Properties predicted by machine learning (not calculations).

ML-r2SCAN+rVV10 predicts that amorphous In70W16Sn14 oxide (remark: a learned potential made the glass) has an energy of formation of -1.88 eV per atom.
ML-r2SCAN+rVV10 predicts that a-Sn0.44Zn0.4Al0.16O1.52 (remark: a learned potential made the glass) has an energy of formation of -1.92 eV per atom.